Estimates for ideal, clean interfaces

Task: estimate the ML-estimated r2SCAN+rVV10 result for TaAs (103) (I4$_{1}$md) on top of Rb$_{2}$O (111) (Fm$\bar{3}$m) (remark: this method failed a lab check: work of separation).
Answer: work of separation 0.52 J/m²

Q: What does ML-estimated r2SCAN+rVV10 give for I4/mmm Pa(101) on I41/amd ZrSiO4(110) (remark: this method failed a lab check: work of separation)?
A: The work of separation is 1.94 J/m².

Task: estimate the ML-estimated r2SCAN+rVV10 result for V (100) (Im$\bar{3}$m) on top of Hf$_{3}$Ge (100) (P4$_{2}$/n).
Answer: work of separation 3.97 J/m²

Q: What does ML-estimated r2SCAN+rVV10 give for Co$_{2}$B (110) (I4/mcm) on top of MgB$_{2}$ (0001) (P6/mmm)?
A: The work of separation is 5.26 J/m².